Estimates for ideal, clean interfaces

estimated r2SCAN+rVV10 gives rhombohedral Cs$_{2}$O(0001) on top of tetragonal RbN$_{3}$(112) a work of separation of 0.24 J/m².